Machine-learning estimates for real and hypothetical materials (not simulated directly).

When a P63/mmc AlTi4N3(0001)/Fm-3m MgO(100) Schottky contact, coincidence cell 2 is calculated with ML-r2SCAN+rVV10 with HSE06 band edges (remark: this method failed a lab check), the n-type SBH is 2.4 eV.